# ML estimates for real and hypothetical materials

## amorphous Ga95Hf5 oxide
ML-r2SCAN+rVV10 results
remark: a learned potential made the glass
dens.: 5.53 g/cm^3

## glassy Ti0.51Si0.43La0.06O1.97
ML-r2SCAN+rVV10 results
remark: a learned potential made the glass
dens.: 3.26 g/cm^3

## amorphous Si64Mg19B17 oxynitride with 39% N
ML-r2SCAN+rVV10 results
remark: a learned potential made the glass
dens.: 2.63 g/cm^3

## amorphous Fe54Hf37P9
ML-r²SCAN results
remark: a learned potential made the glass
dens.: 10.94 g/cm^3

## glassy Sr0.46Si0.28Y0.26OxNy (N/(N+O) = 0.19)
ML-r2SCAN+rVV10 results
remark: a learned potential made the glass
dens.: 4.30 g/cm^3

## glassy Ta0.74Sn0.14Ge0.12O2.37
ML-r2SCAN+rVV10 results
remark: a learned potential made the glass
dens.: 7.03 g/cm^3

## amorphous Zn8Se82Si10
ML-r2SCAN+rVV10 results
remark: a learned potential made the glass
dens.: 4.06 g/cm^3

## glassy Hf0.5Lu0.39Si0.11OxNy (N/(N+O) = 0.05)
ML-r2SCAN+rVV10 results
remark: a learned potential made the glass
dens.: 8.75 g/cm^3